{"formula": "SrPt5", "sg": "P6/mmm", "case": "Pt migration by the vacancy mechanism, path: the easiest", "xc": "ML-r2SCAN on a learned potential's paths", "barrier height for migration [eV]": 1.79}
{"formula": "amorphous SiO2/HfO2 with an oxide layer of 50% Gd and 50% Nb, at 10.9×10¹⁴ cations/cm²", "xc": "ML-r2SCAN", "remark": "a learned potential made the glass; this method failed a lab check; the HfO2 is largely crystalline", "threshold voltage shift [V]": -0.208}
{"formula": "Cs3NdCrMoO7", "sg": "I4_1/a", "xc": "ML-HSE06", "remark": "4f levels left out", "estimated band gap E_g [eV]": 2.10}
{"formula": "melt-quenched amorphous Si23.2Sr9.5Y9La1.3O28.5N28.5", "xc": "ML-r2SCAN+rVV10", "remark": "a learned potential made the glass", "Young modulus [GPa]": 106}
{"formula": "PbSn3O8", "sg": "C2/c", "case": "(131) facet", "xc": "ML-r2SCAN+rVV10", "surface energy per unit area [J/m²]": 1.47}
{"formula": "melt-quenched amorphous silicon lanthanum scandium oxide (Si0.47La0.46Sc0.07O1.735)", "xc": "an ML model of a learned potential", "mass density [g/cm3]": 4.50}
{"formula": "Ta5SnSb2H2", "sg": "R-3m", "xc": "ML-r2SCAN", "formation enthalpy [eV per atom]": -0.11}
{"formula": "Ac3Cu2CoO9", "sg": "P-3m1", "xc": "ML-r2SCAN+U", "formation enthalpy [eV per atom]": -2.36}
{"formula": "ZrBi on Ge(110)", "xc": "ML-r2SCAN", "interfacial energy per unit area (γ_int) [J/m²]": 0.22}
{"formula": "PbSnO3/LaYO3 on La0.5Bi0.5ScO3(001)", "xc": "an ML model of a dielectric-dependent hybrid with spin–orbit coupling", "remark": "this method failed a lab check", "valence-band offset (first layer minus the second layer) [eV]": 0.51}
{"formula": "Cmcm TaB(010) on R-3 BiI3(01-12)", "xc": "ML-r2SCAN+rVV10", "remark": "this method failed a lab check", "work of separation per unit area [J/m²]": 2.23}
{"formula": "LaOs2 on AlSb(001)", "xc": "ML-r2SCAN with HSE06 band edges", "remark": "this method failed a lab check", "electron injection barrier [eV]": 0.60}
{"formula": "Ca3Ta3PN2O6", "sg": "P-1", "xc": "ML-r2SCAN", "average electron effective mass [mₑ]": 0.64}
{"formula": "melt-quenched amorphous Se-Sb-Pt (28 at.% Sb and 24 at.% Pt, balance Se)", "xc": "ML-r2SCAN+D3", "remark": "a learned potential made the glass", "energy of formation per atom [eV per atom]": -0.48}
{"formula": "Cmc2_1 Ca3Ti2O7(110) deposited on Cmcm Ta3N5(110)", "xc": "ML-r2SCAN+rVV10", "remark": "this method failed a lab check", "work of separation per unit area [J/m²]": 1.64}
{"formula": "Ba2GeO4", "sg": "P2_1/c", "case": "potassium atom occupying a barium lattice site", "xc": "ML-HSE06", "remark": "further charges may be stable", "E(1−/0) - E_VBM [eV]": 0.82}
{"formula": "Hf2Ti3NbN6", "sg": "Cm", "case": "(10-1) facet", "xc": "ML-r2SCAN", "E_ad of S using r²SCAN [eV]": -1.86}
{"formula": "In0.3125Al0.6875Sb/In0.4375Al0.3125Ga0.25As0.0625Sb0.9375 on GaSb(001)", "xc": "ML-HSE06 with spin–orbit coupling", "remark": "this method failed a lab check", "conduction-band offset (second layer minus the first layer) [eV]": -0.34}
{"formula": "MgBeBN", "sg": "P-3m1", "case": "(10-10) facet", "xc": "ML-r2SCAN", "work function φ [eV]": 3.11}
{"formula": "GeO2", "sg": "P42/mnm", "case": "(101) surface, from the bulk band edges", "xc": "ML-HSE06", "E_vac − E_VBM [eV]": 8.87}
{"formula": "melt-quenched amorphous aluminum magnesium strontium silicon oxide (Al0.4Mg0.25Sr0.19Si0.16O1.36)", "xc": "an ML model of a learned potential", "mass density [g/cm3]": 3.16}
{"formula": "ordered TiFeSb0.5As0.5", "sg": "Fmm2", "xc": "ML-HSE06", "estimated band gap E_g [eV]": 0.16}
{"formula": "Mg8Nb7HgRh14", "sg": "Pmmn", "case": "(010) facet", "xc": "ML-r2SCAN", "surface energy per unit area [J/m²]": 1.30}
{"formula": "Pnma Sb2Se3(100)/Pa-3 MgTe2(110) heterojunction", "xc": "ML-r2SCAN+rVV10 with HSE06 band edges", "valence-band offset (film minus the substrate) [eV]": -0.40}
{"formula": "IrS2", "sg": "Pnma", "case": "phosphorus atom occupying a sulfur lattice site, in the growth limit that most favours this defect", "xc": "ML-r2SCAN with HSE06 band edges", "remark": "further charges may be stable", "defect formation energy at mid-gap [eV]": 0.53}
{"formula": "melt-quenched amorphous silicon boron zirconium oxide (Si0.48B0.32Zr0.2O1.84)", "xc": "ML-r2SCAN+rVV10", "remark": "a learned potential made the glass", "Young modulus [GPa]": 56}
{"formula": "C8H6N6CoZn", "sg": "C2/c", "xc": "ML-r2SCAN+rVV10", "G [GPa]": 7.5}
{"formula": "Re2Al3", "sg": "R-3m", "case": "(01-12) surface", "xc": "ML-r2SCAN+rVV10", "work function φ [eV]": 4.40}
{"formula": "Ba0.5Pb0.5Hf0.25Sn0.75O3–KNbO3 heterointerface grown on NdGaO3(001)", "xc": "an ML model of a dielectric-dependent hybrid with spin–orbit coupling", "remark": "this method failed a lab check", "valence-band offset (first layer minus the second layer) [eV]": 0.48}
{"formula": "amorphous Ga85Ti15 oxide", "xc": "ML-r2SCAN+rVV10", "remark": "a learned potential made the glass", "ΔE_form [eV per atom]": -2.22}
{"formula": "Os(0001) coating on B-terminated W2B(001) (CuAl2 type)", "xc": "ML-r2SCAN+rVV10", "remark": "this method failed a lab check", "interface separation energy [J/m²]": 5.23}
{"formula": "NaSCN", "sg": "Pnma", "xc": "ML-r2SCAN", "effective hole mass [mₑ]": 2.29}